Q: What does ML-HSE06 hybrid DFT give for K3BeF5 [I4/mcm]?
A: The estimated electronic band gap is 8.7 eV.

Task: estimate the ML-r2SCAN+U result for Hf3TiH6O12 [Imm2].
Answer: effective mass (holes) 2.9 mₑ